Learned estimates of DFT results for real and hypothetical materials (not first-principles results):

With ML-r²SCAN+rVV10, we obtain for Na(110) on top of KBr(110) (rock salt structure) (remark: this method failed a lab check) an ideal work of separation of 0.23 J/m².
With ML-r²SCAN+rVV10, we obtain for V(110) on Nb2C(0001) (anti-CdI2 structure) (remark: this method failed a lab check) an ideal work of separation of 5.25 J/m².
With ML-r²SCAN+rVV10, we obtain for Tl(0001) on top of HfO2(001) (tetragonal zirconia structure) (remark: this method failed a lab check) an ideal work of separation of 0.43 J/m².
With ML-r²SCAN+rVV10, we obtain for CuAu(101) on LaGaO3(120) (orthorhombic perovskite structure) (remark: this method failed a lab check) an ideal work of separation of 1.00 J/m².
With ML-r²SCAN+rVV10, we obtain for NiAl(110) on top of SnO(001) (litharge structure) (remark: this method failed a lab check) an ideal work of separation of 1.02 J/m².
Calculations on TiN(001) on top of SrMoO4(001) (scheelite structure) with ML-r²SCAN+rVV10 (remark: this method failed a lab check) yield an ideal work of separation of 0.86 J/m².
Calculations on In(101) on MoO3(100) (molybdite structure) with ML-r²SCAN+rVV10 (remark: this method failed a lab check) yield an ideal work of separation of 0.72 J/m².
Calculations on Au(001) on top of Ca-terminated CaZrO3(010) (orthorhombic perovskite structure) with ML-r²SCAN+rVV10 (remark: this method failed a lab check) yield an ideal work of separation of 0.93 J/m².
Calculations on Os(0001) on K-ended KMgF3(001) (cubic perovskite structure) with ML-r²SCAN+rVV10 (remark: this method failed a lab check) yield an ideal work of separation of 0.33 J/m².
With ML-r²SCAN+rVV10, we obtain for CuAu(101) on top of Si3N4(10−10) (β-silicon nitride structure) (remark: this method failed a lab check) an ideal work of separation of 1.68 J/m².
Calculations on Au(001) on top of NbB(111) (CrB structure) with ML-r²SCAN+rVV10 (remark: this method failed a lab check) yield an ideal work of separation of 3.09 J/m².
With ML-r²SCAN+rVV10, we obtain for Ga(010) on top of Li2CO3(001) (zabuyelite structure) (remark: this method failed a lab check) an ideal work of separation of 0.23 J/m².
With ML-r²SCAN+rVV10, we obtain for La(111) on Nb2C(01−12) (anti-CdI2 structure) (remark: this method failed a lab check) an ideal work of separation of 2.85 J/m².
With ML-r²SCAN+rVV10, we obtain for Os(0001) on top of La2O3(0001) (A-type sesquioxide structure) (remark: this method failed a lab check) an ideal work of separation of 1.27 J/m².
With ML-r²SCAN+rVV10, we obtain for Au(001) on top of V2O5(001) (shcherbinaite structure) (remark: this method failed a lab check) an ideal work of separation of 0.56 J/m².
Calculations on Ag(001) on top of Li3PO4(010) (lithiophosphate structure) with ML-r²SCAN+rVV10 (remark: this method failed a lab check) yield an ideal work of separation of 0.50 J/m².
With ML-r²SCAN+rVV10, we obtain for AgMg(110) on top of TaN(11−20) (ε-TaN structure) (remark: this method failed a lab check) an ideal work of separation of 1.57 J/m².
Calculations on Mg(0001) on top of NaTaO3(010) (orthorhombic perovskite structure) with ML-r²SCAN+rVV10 (remark: this method failed a lab check) yield an ideal work of separation of 0.57 J/m².
Calculations on Ag(111) on top of WB(112) (α-MoB structure) with ML-r²SCAN+rVV10 (remark: this method failed a lab check) yield an ideal work of separation of 2.37 J/m².
Calculations on Ni(001) on SrF2(111) (fluorite structure) with ML-r²SCAN+rVV10 (remark: this method failed a lab check) yield an ideal work of separation of 0.62 J/m².
With ML-r²SCAN+rVV10, we obtain for Ni(111) on top of VN(001) (rock salt structure) (remark: this method failed a lab check) an ideal work of separation of 2.58 J/m².
With ML-r²SCAN+rVV10, we obtain for Zn(0001) on top of LaScO3(001) (orthorhombic perovskite structure) (remark: this method failed a lab check) an ideal work of separation of 0.85 J/m².
Calculations on Y(0001) on top of ZrO2(−111) (baddeleyite structure) with ML-r²SCAN+rVV10 (remark: this method failed a lab check) yield an ideal work of separation of 2.13 J/m².
Calculations on Ni(111) on top of KBr(001) (rock salt structure) with ML-r²SCAN+rVV10 (remark: this method failed a lab check) yield an ideal work of separation of 0.50 J/m².
Calculations on Ru(0001) on Ti-ended Ti5Si3(0001) (Mn5Si3 structure) with ML-r²SCAN+rVV10 (remark: this method failed a lab check) yield an ideal work of separation of 4.52 J/m².
Calculations on Nb(110) on top of SrMoO4(112) (scheelite structure) with ML-r²SCAN+rVV10 (remark: this method failed a lab check) yield an ideal work of separation of 1.71 J/m².
Calculations on Rh(001) on top of KCl(001) (rock salt structure) with ML-r²SCAN+rVV10 (remark: this method failed a lab check) yield an ideal work of separation of 0.57 J/m².
With ML-r²SCAN+rVV10, we obtain for Ir(111) on top of Nb2O5(110) (B-type pentoxide structure) (remark: this method failed a lab check) an ideal work of separation of 1.23 J/m².
Calculations on Au(111) on Ca-ended CaSnO3(010) (orthorhombic perovskite structure) with ML-r²SCAN+rVV10 (remark: this method failed a lab check) yield an ideal work of separation of 0.81 J/m².
Calculations on Pt3Sn(111) on top of Ta2C(01−12) (anti-CdI2 structure) with ML-r²SCAN+rVV10 (remark: this method failed a lab check) yield an ideal work of separation of 4.07 J/m².
With ML-r²SCAN+rVV10, we obtain for Cu(111) on top of SiO2(001) (α-cristobalite structure) (remark: this method failed a lab check) an ideal work of separation of 1.62 J/m².
With ML-r²SCAN+rVV10, we obtain for Ni(001) on LaOBr(001) (matlockite structure) (remark: this method failed a lab check) an ideal work of separation of 0.66 J/m².